Surrogate-model predictions for known or invented materials

- (10-10)-oriented ScIn surface [P63/mmc, hexagonal]: an ML model of the study of adsorption in HSE06+D4 (starting from r2SCAN's structures) sulfur adsorption energy E_ads at the HSE06-D4 level -3.04 eV
- (0 0 1)-oriented Co3MoTeO8 surface [P21212, orthorhombic]: ML-RPBE RPBE ΔE_ads(*N) 2.21 eV
- (10-11)-oriented Nb9V6Se20 surface [R-3, rhombohedral]: an ML model of the study of adsorption in HSE06+D4 (starting from r2SCAN's structures) hydrogen adsorption energy E_ads at the HSE06-D4 level -0.45 eV
- (2 0 1)-oriented Gd2Au2P surface [P4/mbm, tetragonal]: ML-BEEF-vdW, on RPBE's structures ΔE_CO* (BEEF-vdW) -0.85 eV
- Lu3CSe2 [P-3m1], (0001) surface: an ML model of the study of adsorption in HSE06+D4 (starting from r2SCAN's structures) ΔE_ads(COOH) at the HSE06-D4 level -2.61 eV
- MgAg2GeTe4 [I222], (010) surface: ML-RPBE RPBE ΔE_ads(*H) 0.95 eV
- (1 1 0)-oriented Ba3SrRu2O9 surface [Pmm2, orthorhombic]: ML-DFT-r2SCAN r²SCAN adsorption energy of H -1.32 eV
- (1 0 1)-oriented ordered Mg0.5Hg0.5BeTe2 surface [I-4, tetragonal]: an ML model of the study of adsorption in HSE06 (starting from r2SCAN's structures) energy of adsorption of NH from the Heyd–Scuseria–Ernzerhof (HSE06) functional 0.65 eV
- (1 1 0)-oriented Ca2AuSb surface [Amm2, orthorhombic]: ML-DFT-r2SCAN r²SCAN adsorption energy of O -0.98 eV
- (0 0 1)-oriented ordered Sc7CuTe2.5S2.5 surface [P-1, triclinic]: ML-RPBE RPBE E_ad(CO) -1.89 eV
- (0001)-oriented Ti2Co3Si surface [P63/mmc, hexagonal]: an ML model of the study of adsorption in HSE06+D4 (starting from r2SCAN's structures) sulfur adsorption energy E_ads at the HSE06-D4 level -3.04 eV
- (30-31)-oriented Sc3AsTe3 surface [P63/m, hexagonal]: an ML model of the study of adsorption in HSE06 (starting from r2SCAN's structures) DFT-HSE06 adsorption energy of atomic oxygen -0.29 eV
- (0 1 1)-oriented SeGaO6 surface [P-1, triclinic]: an ML model of the study of adsorption in HSE06 (starting from r2SCAN's structures) energy of adsorption of CO from the Heyd–Scuseria–Ernzerhof (HSE06) functional -0.60 eV
- Cu8As [I4/mmm], (301) surface: ML-BEEF-vdW, on RPBE's structures energy of adsorption E_ad of sulfur at the BEEF-vdW level -1.06 eV
- (0 1 0)-oriented C8H8N2O surface [P-1, triclinic]: ML-DFT-r2SCAN ΔE_H2O* (r2SCAN) -0.50 eV
- Nb2PtSe6 [P-3m1], (0001) surface: ML-RPBE RPBE ΔE_ads(*C) 4.44 eV